Surrogate-model predictions

| compound | space group | system | functional | remark | result |
|---|---|---|---|---|---|
| 3C-SiC | - | Y_C-V_Si pair | ML-predicted HSE06 | shallow levels aren't counted | position of the +2/+1 level above the VBM 0.45 eV |
| monoclinic HfO2 | - | Mg on the Hf sublattice next to the O_i defect | ML-estimated HSE06 | shallow levels aren't counted | ε(-2/-4) − E_V 3.04 eV |
| wurtzite GaN | - | B at a Ga site next to a Mn_i interstitial | ML-estimated HSE06 | shallow levels aren't counted | (+1/0) level measured from the valence band maximum 2.61 eV |
| alpha-Al2O3 | R-3c | complex of Hf at a site normally held by Al and Na on the Al sublattice at nearest-neighbour separation | surrogate HSE06 | shallow levels aren't counted | -1/-2 ionization level above the VBM 7.68 eV |